Neural-network predictions for materials that may not exist (not simulated directly):

According to ML-r²SCAN, NaAu2(SeO4)4 in Cm (at 300 K) has a frequency below which heat is carried (90%) of 204 cm-1.
At the ML-r²SCAN level, RbSbO3 in R-3, rhombohedral (temp. 300 K) shows a frequency below which heat is carried (90%) of 230 cm-1.
At the ML-r²SCAN level, Cs3WH7 in P-3m1 (at 300 K) shows a frequency below which heat is carried (90%) of 62.6 cm-1.
According to ML-r²SCAN+U, Sr2Mo3O8 in P63mc (at 300 K) has a frequency below which heat is carried (90%) of 155 cm-1.